Note: every value here is a machine-learned estimate of the named method's result; none was calculated or measured. Some random noise has been added.

For the dopant segregation energy (positive if the dopant prefers the semiconductor interior to every interface site) of an extra Cr atom between lattice sites at an interface site in the NiSi/SiGe(110) stack (remark: an idealized interface), ML-r2SCAN yields about -2.05 eV.
The ML-r2SCAN prediction for the segregation energy (negative when the best interface site is more stable than a site inside the semiconductor) of Cd on SiGe(110) with one Zn atom in an interstitial position at the interface (remark: an idealized interface) is about -1.6 eV.
For reference, the ML-r2SCAN segregation energy for an interstitial Ta atom at the TaB2/Si(001) interface (remark: an idealized interface) is -2.73 eV.
Modelling one Zn atom in place of a host Si atom at the junction of Hf2Au and SiGe(110) (remark: an idealized interface) with ML-r2SCAN, one finds that the segregation energy (energy change on moving the dopant from inside the semiconductor to its most stable interface site) is -1.7 eV.
What does ML-r2SCAN give for the interfacial dopant segregation energy of a single Co interstitial at the boundary between Si(111) and a film of Hf3Si2 (remark: an idealized interface)? about -2.5 eV.
[ML-r2SCAN] The interfacial dopant segregation energy for a single C atom replacing Si at the plane of contact between W5Si3 (W5Si3 type) and Si(111) (remark: an idealized interface) is -1.0 eV.
At the ML-r2SCAN level, the segregation energy (dopant energy at the best interface site minus that inside the semiconductor) for the NiGe/Ge(111) heterointerface hosting interstitial C (remark: an idealized interface) is about -1.89 eV.
Checked the ML-r2SCAN bulk-to-interface segregation energy for the Mn_i defect at the interface of GdSi (FeB type) on Ge(110) (remark: an idealized interface) and got -3.4 eV.
Within the ML-r2SCAN approximation, the segregation energy (final minus initial energy as the dopant leaves the semiconductor interior for the best interface site) for the amorphous Al2Si2O7/Ge(001) heterointerface hosting a substitutional Ga atom (remark: an idealized interface; a learned potential made the glass) takes the value -0.78 eV.
System: the Mn_i defect at the interface between TiSi2 and SiGe(110) (remark: an idealized interface); functional: ML-r2SCAN; solute segregation energy (energy with the dopant at its preferred interface site less that with it in the semiconductor): -2.0 eV.
Going by ML-r2SCAN, the dopant segregation energy (best interface site relative to the semiconductor interior, negative if the interface is preferred) for one N atom in place of a host Si atom at the Si(001) face beneath a layer of Sc (hcp) (remark: an idealized interface) should be about -3.80 eV.
For a single Sn atom replacing Si at the buried interface of YSe-covered SiGe(001) (remark: an idealized interface), the segregation energy (energy change on moving the dopant from inside the semiconductor to its most stable interface site) at the ML-r2SCAN level of theory is about -0.39 eV.
Note that the ML-r2SCAN segregation energy (energy change on moving the dopant from inside the semiconductor to its most stable interface site) for interstitial Ru at the interface of Si(111) with an overlayer of CoSi (FeSi type) (remark: an idealized interface) is -2.5 eV.
System: a single S atom replacing Si at the boundary between Si(111) and a film of Yb (remark: an idealized interface); functional: ML-r2SCAN; segregation energy (best interface site versus semiconductor bulk, negative values favour pile-up): -1.8 eV.
The ML-r2SCAN data give the segregation energy per dopant atom for a substitutional Se atom at an interface site in the Ti2Cu3 (relaxed from COD 1525232)/Si(001) stack (remark: an idealized interface) as -2.5 eV.
The solute segregation energy (energy with the dopant at its preferred interface site less that with it in the semiconductor) obtained with ML-r2SCAN for the Nb_i defect at the interface of Ge(110) with an overlayer of Ru (hcp) (remark: an idealized interface) is about -3.5 eV.
Checked the ML-r2SCAN segregation energy (energy change on moving the dopant from inside the semiconductor to its most stable interface site) for B on the Si sublattice at the interface that Si(110) forms with LaIr2 (remark: an idealized interface) and got -0.47 eV.
The ML-r2SCAN value of the bulk-to-interface transfer energy (dopant energy at the best interface site minus that in the semiconductor) for a single H interstitial at the interface that Ge(111) forms with TiSi2 (remark: an idealized interface) is -0.84 eV.
